Estimates, from a fitted model

For each compound: ML-estimated band gap E_g [electron volts]; ML-estimated coefficient of thermal conductivity [W/(m K)]
YRbSe2, 3.23 2.42
PbY2Ge2Se6O, 1.49 0.69
CaLa2S3.8Te0.2, 2.60 1.31
Mn3CaO4, 3.43 5.3
monoclinic CrTlGe2S7 (C2), 1.78 0.99
Bi0.04I3Au0.96, 0.98 0.55
monoclinic Eu2Pr2Na2TeO10 (P21/c), 2.72 2.21
Zn3ErSmP4, 0.67 2.11
ZnGdRbSe3, 2.85 1.06
Cd0.98In0.02S, 2.47 9.0
YAgO2, 3.69 6.7
SnEuLi2Te4, 1.29 1.04
C3I14Cl6, 1.87 0.85
Fe0.034Mn0.136Se2Zr, 0.73 2.50
LuAl3Se6, 2.63 1.15
Co2S3, 0.52 7.7
KSbSe2O8, 4.02 2.16
orthorhombic Sr2Te5YGa (Cmc21), 1.18 0.74
SbSn3O4F3, 3.08 1.53
GaNaSiS4, 3.82 1.69
GaSe0.5Te0.5, 1.67 7.7
Rb2NiP2, 0.85 1.59
Ni2.27Sn0.73O4, 2.73 9.8
MnGa0.4Cr1.6Te4, 0.45 1.40
Bi2S0.6O2.4, 1.94 1.25
Al0.4HoCr0.6O3, 3.53 3.15
CoTlPS4, 2.07 1.31
Tl2Se3, 1.08 0.54
Mo0.4W0.6S2, 2.03 79
tetragonal TlOF (thallium oxyfluoride) (P4/nmm), 2.43 3.00
KZn2BI0.04Cl1.96O3, 6.34 2.24
ZrZnN2, 2.52 7.4